Please note that all values here are machine-learned estimates of the indicated method's results, not actual calculations or measurements. Some random noise has been added.

This section concerns interstitial O attached to a vacancy whose nearest neighbours include one Bi in silicon, whose interstitial detachment energy (cost of moving the added interstitial far from the cluster, all species neutral) in ML-estimated HSE06 is 2.1 eV.
For a defect pair in Ge (Fd-3m) with Al substituting for Ge next to a substitutional B atom, the association energy (energy released on pairing, with all species neutral) expected from ML-estimated HSE06 is about 0.20 eV.
In ML-estimated HSE06, the neutral-pair binding energy associated with the nearest-neighbour pair of one B atom in place of a host In atom and one Zr atom in place of a host In atom in InP (F-43m) is 0.35 eV.
In the ML-estimated r2SCAN description of a single Mo interstitial at the Si(001) face beneath a layer of amorphous Lu0.8Ti0.2O1.6 (remark: an idealized interface; a learned potential made the glass), the segregation energy (best interface site versus semiconductor bulk, negative values favour pile-up) is -0.03 eV.
For reference, the ML-estimated HSE06 interstitial-to-cluster binding energy for the Co_i defect added to a vacant site bordered by two Al in substitutional positions in Ge (remark: all defects neutral) is about 2.5 eV.
[ML-estimated HSE06] The pair binding energy (neutral charge states, negative if unbound) for a defect pair in SiGe with interstitial Zn next to one Ga atom in place of a host Si atom is 1.5 eV.
The ML-estimated r2SCAN result for the dopant segregation energy (positive if the dopant prefers the semiconductor interior to every interface site) of one Sn atom in place of a host Ge atom in the interfacial region of ZrRh3/Ge(110) (remark: an idealized interface) is -0.4 eV.
Q: What is the ML-estimated r2SCAN+rVV10 work of separation for the In(101)/TaN-ended Ta2N(11-21) (ε-Fe2N structure) stack with 6.9 atoms of H per square nanometre between the layers (remark: this method has passed no lab check, and failed one on pairs that react)? A: 1.4 J/m².
If you need the segregation energy per dopant atom for the F interstitial at the plane of contact between V3Ge (relaxed from COD 1538974) and Ge(110) (remark: an idealized interface), ML-estimated r2SCAN gives about -1.3 eV.
Based on ML-estimated HSE06, the binding energy (neutral pair relative to its separate neutral parts, positive if bound) for hafnon, HfSiO4 containing a single Ru atom replacing Hf and C occupying one Si site as nearest neighbours is estimated at 1.4 eV.
What does ML-estimated r2SCAN give for the dopant segregation energy (best interface site relative to the semiconductor interior, negative if the interface is preferred) of Sn at a site normally held by Si at the interface between amorphous Si0.9Ge0.1O2 and Si(001) (remark: an idealized interface; a learned potential made the glass)? 0.09 eV.
In the case of a vacant site bordered by three B and one Bi in substitutional positions in Si, the total neutral-cluster binding energy from ML-estimated HSE06 is 4.39 eV.
Question: For fluorite-type CdF2(111) covered first with Cr at an areal density of 8.0 nm^-2 and then with Ru(0001) (remark: this method failed a lab check: a work of adhesion's change between two substrates), what is the interfacial work of separation in ML-estimated r2SCAN+rVV10? Answer: about 2.1 J/m2.
We report the ML-estimated HSE06 pair binding strength (energy by which the neutral pair lies below its separate neutral constituents) for Se occupying one S site with Te at a site normally held by S as its nearest neighbour in monolayer WS2 as about 0.7 eV.
